The numbers that follow are not calculations or measurements: all are machine-learned estimates of what the specified method would give. Some random noise has been added.

Estimated work of separation for PtSi (111) (MnP type) coated with Sn (100), with F at 5.3 atoms per nm² at the boundary (remark: not checked against measurements) (surrogate r2SCAN): about 0.4 J m⁻².
Property: relaxed separation work (lower of the values for leaving the impurity on the film or on the substrate); system: B-terminated ZrB$_2$ (0001) (aluminium diboride type) covered first with Cl at 3.8 atoms per nm² and then with La (111) (remark: this method has passed no lab check, and failed one on pairs that react); surrogate r2SCAN+rVV10 value: 4.05 J m⁻².
Within surrogate r2SCAN, the relaxed film-substrate work of separation for the Ag (001)/HfGeO$_4$ (001) (scheelite type) boundary decorated with an amount of Cl equivalent to 1.23 ML (remark: not checked against measurements) comes to 0.09 J m⁻².
For Os (0001) in contact with TiO$_2$ (100) (rutile structure) across an interface containing 7.4 F atoms per square nanometre (remark: this method failed a lab check: a work of adhesion's change between two substrates), we find the surrogate r2SCAN+rVV10 relaxed work of separation (impurity left on the energetically preferred surface) to be about 2.16 J m⁻².
For Ag (111) in contact with HfSi (111) (FeB type) across an interface containing C at a dose of 6.2e14 cm^-2 (remark: not checked against measurements), the surrogate r2SCAN relaxed work of adhesion is 1.5 J m⁻².
What does surrogate r2SCAN give for the relaxed work of separation of Ag (111) bonded to LaGaO$_3$ (010) (orthorhombic perovskite type) with 7.7e14 atoms/cm² of F in between (remark: not checked against measurements)? 1.8 J m⁻².
For the Nb (110)/HfO$_2$ (101) (tetragonal zirconia structure) boundary decorated with 7.4e14 atoms/cm² of H (remark: not checked against measurements), the surrogate r2SCAN work of adhesion (energy per area to part the interface into relaxed surfaces, leaving the impurity where the energy is lower) is about 1.0 J m⁻².
The surrogate r2SCAN+rVV10 functional places the work of separation (relaxed separated slabs minus the joined interface, per unit area, with the impurity on its preferred side) for the CuAu (101)/SnO$_2$ (101) (rutile type) stack with 4.4e14 H atoms per square centimetre between the layers (remark: this method failed a lab check: a work of adhesion's change between two substrates) at 0.94 J m⁻².
The predicted relaxed adhesion energy (work per area to split the interface, minimized over which surface keeps the impurity) for Pd (111)/MoC (10-10) (tungsten carbide type) with 3.7 C atoms per square nanometre between film and substrate (remark: this method has passed no lab check, and failed one on pairs that react), using surrogate r2SCAN+rVV10, is 3.4 J m⁻².
What does surrogate r2SCAN+rVV10 give for the work of separation (relaxed separated slabs minus the joined interface, per unit area, with the impurity on its preferred side) of Mo (110) on ZrN (110) (rock salt type) with 12.4 Cl atoms per square nanometre where the two meet (remark: this method has passed no lab check, and failed one on pairs that react)? 2.6 J m⁻².
The table lists the surrogate r2SCAN+rVV10 work of separation for the Sn (100)/Mo$_2$N (100) (anti-anatase type) interface after the addition of B at an areal density of 7.9 nm^-2 (remark: this method has passed no lab check, and failed one on pairs that react) as 1.75 J m⁻².
Note that the surrogate r2SCAN+rVV10 relaxed adhesion energy (work per area to split the interface, minimized over which surface keeps the impurity) for RuAl (110) on WC-terminated W$_2$C (110) (ζ-Fe2N type) with Mg impurities at 8.8e14 cm⁻² where the two meet (remark: this method has passed no lab check, and failed one on pairs that react) is 2.81 J m⁻².
Property: relaxed work of adhesion; system: Au (001) on RuSi (110) (caesium chloride type) with 3/4 ML of S between them (remark: not checked against measurements); surrogate r2SCAN value: about 0.3 J m⁻².
Within surrogate r2SCAN+rVV10, the relaxed work of separation for LaGaO$_3$ (120) (orthorhombic perovskite type) coated with Sn (100), with N at 11.5 atoms per nm² at the boundary (remark: this method failed a lab check: a work of adhesion's change between two substrates) comes to 0.53 J m⁻².
The interfacial work of separation (both surfaces relaxed, impurity retained by the one that binds it more strongly) that surrogate r2SCAN+rVV10 assigns to the Bi (0001)/ZrSiO$_4$ (101) (zircon type) interface with F at an areal density of 12.2 nm^-2 (remark: this method failed a lab check: a work of adhesion's change between two substrates) is 1.5 J m⁻².
